We used a machine-learned model to estimate what the named method would give for every value below; these are not calculations or measurements. Some random noise has been added.

The E_bind for neutral pair from neutral constituents (energy released on pairing) obtained with ML-hybrid DFT (HSE06) for a nearest-neighbor Be_Zn–v_Zn pair in zinc-blende ZnS (F-43m, cubic) is about 0.9 eV.
What does ML-hybrid DFT (HSE06) give for the binding energy of the complex (neutral defects, energy released on pairing) of a pair made of B-site Ta and B-site Y in h-BN? 1.9 eV.
The association energy for neutral defects (positive means attraction) for the (Ptᵢ + Mg_Ga) complex in cubic GaAs, according to ML-hybrid DFT (HSE06), is 1.23 eV.
Within ML-hybrid DFT (HSE06), the E_b (energy released on pairing) for neutral defects for the vacancy–Ni complex (V_O–Ni_i) in cubic copper oxide Cu2O (Pn-3m, No. 224) comes to about 0.8 eV.
The ML-hybrid DFT (HSE06) result for the pair binding energy for neutral pair from neutral constituents (> 0 is attractive) of the Pd_i–Ru_i pair in B4 ZnO is 1.50 eV.
System: the Va(Ga)-Be(Zn) associate in InGaZnO4 (indium gallium zinc oxide) (P2/m, ordered alloy structure); functional: ML-hybrid DFT (HSE06); Eb (positive = bound) for neutral pair from neutral constituents: 0.4 eV.
We consider a nearest-neighbor Ge_Zn–Sr_Zn pair in cubic ZnSe, for which the ML-hybrid DFT (HSE06) binding energy Eb for neutral defects (> 0 is attractive) is 1.11 eV.
In ML-hybrid DFT (HSE06), the pair dissociation energy (energy needed to split the neutral pair into isolated neutral defects) associated with monolayer MoS2 with one Mn atom in place of a host Mo atom sitting right next to a single Br atom replacing S is 2.0 eV.
With the ML-hybrid DFT (HSE06) functional, the association energy for neutral pair from neutral constituents (positive = bound) for W on Al's site next to interstitial Mn in rhombohedral LaAlO3 (R-3c) works out to about 2.2 eV.
ML-hybrid DFT (HSE06) puts the binding energy Eb for neutral defects (positive means attraction) for the Te_C–Br_C center in 4H-silicon carbide at -0.4 eV.
The ML-hybrid DFT (HSE06) pair binding energy for neutral defects (positive = bound) for Cl replacing O complexed with Ti replacing Zn in wurtzite zinc monoxide is about -0.9 eV.
With ML-hybrid DFT (HSE06), the E_b (neutral defects, positive means attraction) for the Moᵢ-Pt_Ce associate in fluorite CeO₂ is about 3.2 eV.
The table lists the ML-hybrid DFT (HSE06) binding energy (neutral pair from neutral constituents, positive if bound) for Cr on Ti's site next to Li on Ti's site in anatase TiO2 (I41/amd) as 1.38 eV.
ML-hybrid DFT (HSE06) binding energy Eb (positive means attraction) for neutral defects for the (Ni_i–W_Ti) defect complex in antiferrodistortive SrTiO3: 2.3 eV.
[ML-hybrid DFT (HSE06)] The complex binding energy (neutral defects, > 0 is attractive) for C_Zn-B_i in ZnTe is about 3.7 eV.
